{"compound": "MnPd", "space_group": "P21/m", "method": "ML-DFT (r2SCAN)", "ρ0λ product [×10⁻¹⁶ Ω m²]": 34.4}
{"compound": "La2Cu2P3", "space_group": "C2/m", "method": "ML-DFT (r2SCAN)", "ρ0λ product [×10⁻¹⁶ Ω m²]": 545}
{"compound": "Zr3IrPdAuRu3", "space_group": "P-6", "method": "ML-DFT (r2SCAN)", "ρ0λ product [×10⁻¹⁶ Ω m²]": 16.2}
{"compound": "Ti4GaGe7", "space_group": "I-4m2", "method": "ML-DFT (r2SCAN)", "ρ0λ product [×10⁻¹⁶ Ω m²]": 36.6}
{"compound": "Co3Pt", "space_group": "Pmmn", "method": "ML-DFT (r2SCAN)", "ρ0λ product [×10⁻¹⁶ Ω m²]": 10.7}
{"compound": "MgAs3", "space_group": "R-3m", "method": "ML-r2SCAN+rVV10", "ρ0λ product [×10⁻¹⁶ Ω m²]": 32.1}
{"compound": "YRhZnSn", "space_group": "Pmmm", "method": "ML-DFT (r2SCAN)", "ρ0λ product [×10⁻¹⁶ Ω m²]": 13.7}
{"compound": "MnFeGe2", "space_group": "Pmn21", "method": "ML-DFT (r2SCAN)", "ρ0λ product [×10⁻¹⁶ Ω m²]": 18.4}
{"compound": "HfOSnRu", "space_group": "P-6m2", "method": "ML-DFT (r2SCAN)", "ρ0λ product [×10⁻¹⁶ Ω m²]": 16.2}
{"compound": "Hf2TiFeGe2", "space_group": "Immm", "method": "ML-DFT (r2SCAN)", "ρ0λ product [×10⁻¹⁶ Ω m²]": 23.6}
{"compound": "Sn6Co2Pd", "space_group": "Immm", "method": "ML-DFT (r2SCAN)", "ρ0λ product [×10⁻¹⁶ Ω m²]": 18.6}
{"compound": "Y2ZnGa3Al4", "space_group": "P-4m2", "method": "ML-DFT (r2SCAN)", "ρ0λ product [×10⁻¹⁶ Ω m²]": 16.7}
{"compound": "BaCe3S6", "space_group": "P21/m", "method": "ML-r2SCAN+rVV10", "ρ0λ product [×10⁻¹⁶ Ω m²]": 175}
{"compound": "Nb2FeSn3", "space_group": "P63/mmc", "method": "ML-DFT (r2SCAN)", "ρ0λ product [×10⁻¹⁶ Ω m²]": 28.6}
{"compound": "Ca5Zn6Ir11", "space_group": "Cmmm", "method": "ML-DFT (r2SCAN)", "ρ0λ product [×10⁻¹⁶ Ω m²]": 21.3}
{"compound": "NiPdRh2", "space_group": "P4/mmm", "method": "ML-DFT (r2SCAN)", "ρ0λ product [×10⁻¹⁶ Ω m²]": 6.11}
{"compound": "Sr4Mg9Al3Rh2", "space_group": "Fm-3m", "method": "ML-DFT (r2SCAN)", "ρ0λ product [×10⁻¹⁶ Ω m²]": 29.0}
{"compound": "Sc2CN", "space_group": "P63/mmc", "method": "ML-DFT (r2SCAN)", "ρ0λ product [×10⁻¹⁶ Ω m²]": 18.1}
{"compound": "Hf2CuPt", "space_group": "P4/mmm", "method": "ML-DFT (r2SCAN)", "ρ0λ product [×10⁻¹⁶ Ω m²]": 10.3}
{"compound": "HfVAu", "space_group": "Imma", "method": "ML-DFT (r2SCAN)", "ρ0λ product [×10⁻¹⁶ Ω m²]": 18.0}
{"compound": "MgScPtAu", "space_group": "P1", "method": "ML-DFT (r2SCAN)", "ρ0λ product [×10⁻¹⁶ Ω m²]": 13.1}
{"compound": "La3Th2Sc5GeC6", "space_group": "P3m1", "method": "ML-DFT (r2SCAN)", "ρ0λ product [×10⁻¹⁶ Ω m²]": 35.8}
{"compound": "Co5InAl4", "space_group": "P4/mmm", "method": "ML-DFT (r2SCAN)", "ρ0λ product [×10⁻¹⁶ Ω m²]": 21.0}
{"compound": "Sr32Pd4Rh4Au7Se", "space_group": "Cccm", "method": "ML-DFT (r2SCAN)", "ρ0λ product [×10⁻¹⁶ Ω m²]": 52.3}